Surrogate-model predictions

I4/mmm Ba2ZrO4(001) on P213 OsSi(100) | ML-r²SCAN+rVV10 | work of separation 1.43 J/m²
cubic PrH2 (111)/rhombohedral NiTiO3 (0001) stack | ML-r²SCAN+rVV10 (remark: this method failed a lab check: work of separation) | work of separation 1.98 J/m²
Ir (111)/V-terminated V2AlC (0001) interface | ML-r²SCAN+rVV10 (remark: this method has passed no lab check, and failed one on pairs that react) | work of separation 6.29 J/m²
rhombohedral CsGeI3 (11-20)/cubic MgO (100) stack | ML-r²SCAN+rVV10 | work of separation 0.2 J/m²
Pbcn Mo2C(101) on P6/mmm NdGa2(0001) | ML-r²SCAN+rVV10 | work of separation 3.46 J/m²
orthorhombic FeP2 (101)/tetragonal AgLaOS (001) stack | ML-r²SCAN+rVV10 | work of separation 1.48 J/m²
tetragonal CuAl2 (211)/cubic HfMo2 (100) stack | ML-r²SCAN+rVV10 | work of separation 4.3 J/m²
Cmcm NiB(111) on I-42d CuGaS2(101) | ML-r²SCAN+rVV10 (remark: this method failed a lab check: work of separation) | work of separation 1.04 J/m²
Al3Sc (111)/PtSi (210) interface | ML-r²SCAN+rVV10 (remark: this method has passed no lab check, and failed one on pairs that react) | work of separation 2.47 J/m²
Pm-3m NbIr3(111) on P4/nmm ThOS(001) | ML-r²SCAN+rVV10 (remark: this method failed a lab check: work of separation) | work of separation 1.98 J/m²
cubic Ti3AlC (110)/orthorhombic InGaN2 (100) [wurtzite (11-20)] stack | ML-r²SCAN+rVV10 (remark: this method failed a lab check: work of separation) | work of separation 3.47 J/m²
tetragonal Si3Ge (112) [diamond structure (110)]/orthorhombic ZnAs (010) stack | ML-r²SCAN+rVV10 | work of separation 1.97 J/m²
Os (0001)/B-terminated VB2 (0001) interface | ML-r²SCAN+rVV10 (remark: this method has passed no lab check, and failed one on pairs that react) | work of separation 4.61 J/m²
orthorhombic Cu2ZnSiS4 (010)/orthorhombic CsCuO (110) stack | ML-r²SCAN+rVV10 | work of separation 0.3 J/m²
Cmce LaOS(111) on Fd-3m Si(100) | ML-r²SCAN+rVV10 | work of separation 1.03 J/m²
P63/mmc ScTe(10-10) on R-3m Bi(0001) | ML-r²SCAN+rVV10 | work of separation 0.32 J/m²
orthorhombic Pd2B (110)/cubic SrTe (100) stack | ML-r²SCAN+rVV10 (remark: this method failed a lab check: work of separation) | work of separation 1.15 J/m²
monoclinic Lu2WO6 (001)/cubic Cs2SnCl6 (110) stack | ML-r²SCAN+rVV10 | work of separation 0.58 J/m²
CuZn (110)/HfSi (210) interface | ML-r²SCAN+rVV10 (remark: this method has passed no lab check, and failed one on pairs that react) | work of separation 2.65 J/m²
Pm-3m HoRh(100) on Im-3m Ir3Ge7(110) | ML-r²SCAN+rVV10 | work of separation 3.65 J/m²
cubic CuI (110)/monoclinic Ga2O3 (100) stack | ML-r²SCAN+rVV10 | work of separation 0.24 J/m²
cubic CdO (100)/cubic CaO (100) stack | ML-r²SCAN+rVV10 | work of separation 2 J/m²
Pm-3m TbZn(111) on Pnma Cr3C(010) | ML-r²SCAN+rVV10 | work of separation 4.01 J/m²
cubic TiC (100)/rhombohedral NiS (10-11) stack | ML-r²SCAN+rVV10 | work of separation 1.77 J/m²